# Machine-learning estimates for possibly hypothetical materials (not simulated directly)

Within ML-r²SCAN+rVV10 with HSE06 band edges, monolayer HfSe2 on Mo(110) (remark: this method failed a lab check) is found to have an n-type SBH of 0.22 eV.
Within ML-r²SCAN+rVV10 with HSE06 band edges, monolayer BiOBr on Ni(100) (remark: this method failed a lab check) is found to have an n-type SBH of -0.50 eV.
monolayer antimonene on Os(10-10) was studied in ML-r²SCAN+rVV10 with HSE06 band edges (remark: this method failed a lab check), where its n-type SBH equals 1.01 eV.
Sb₂Te₃ monolayer on an Ag(100) electrode was studied in ML-r²SCAN+rVV10 with HSE06 band edges (remark: this method failed a lab check), where its n-type SBH equals -0.30 eV.